# Learned estimates of DFT results (not first-principles results)

ML-DD-RSH-CAM run on orthorhombic BaRh₂Si₄S₆ [Pbca, no. 61], S-site F (FS) (remark: further charges may be stable) finished: (0/1-) CTL above the VBM = 2.17 eV
ML-r2SCAN, quasi-harmonic to first order run on NiInNbS3 [Cmcm] finished: α_V/3 at room temperature (r2SCAN) = 19.0 ppm/K
an ML model of a dielectric-dependent hybrid+SOC run on La₀.₅Bi₀.₅Al₀.₇₅Sc₀.₂₅O₃–CaSnO₃ heterointerface, pseudomorphic on SrTiO₃(001) (remark: this method failed a lab check) finished: conduction-band offset (CaSnO₃ minus La₀.₅Bi₀.₅Al₀.₇₅Sc₀.₂₅O₃) = -0.10 eV
ML-r²SCAN run on monoclinic Ba₃SrCa₂Ge₆O₁₈ (001) [Pm, no. 6] finished: ionization energy = 5.36 eV
ML-r2SCAN with hybrid band edges run on amorphous In2O3 on Ge (remark: a learned potential made the glass; this method failed a lab check) finished: conduction-band offset (In₂O₃ minus Ge) = -0.86 eV
ML-r²SCAN run on tetragonal Na₂Li₄NCl₃ [I4/m, no. 87] finished: electron effective mass = 0.45 m₀
ML-r2SCAN+rVV10 run on Ba3SrCl6O [Cm], at 300 K finished: isotopically pure lattice thermal conductivity = 0.84 W/(m K)
ML-r2SCAN+U run on CsCoF3 [P42/mbc] (remark: without LO-TO splitting) finished: maximum zone-center phonon frequency (no LO-TO splitting) = 441 cm^-1
ML-r²SCAN run on triclinic Zr₁₅OsO₃₂ [P1, no. 1], temperature: 300 finished: mean κ_lat at room temperature with no phonon–isotope scattering (r2SCAN phonon BTE) = 6.0 W/(m K)
an ML model of a dielectric-dependent hybrid+SOC run on Ba0.5Pb0.5TiO3/PbSnO3 on BaZr0.75Sn0.25O3(001) (remark: this method failed a lab check) finished: conduction-band offset (PbSnO₃ minus Ba₀.₅Pb₀.₅TiO₃) = 0.20 eV
ML-r²SCAN run on tetragonal Y₈Co₂NiS₄N [P4₂/mmc, no. 131] finished: bulk modulus B_0 = 91 GPa
ML-r²SCAN run on rhombohedral Mg₂RaSe₃ [R3̄m, no. 166] finished: ε_elec from r2SCAN = 5.68